Surrogate-model predictions

Q: What does ML-r²SCAN+rVV10 give for a scandium monogermanide (001)/zirconium disilicide (001) stack?
A: The interfacial work of separation is 2.03 J m-2.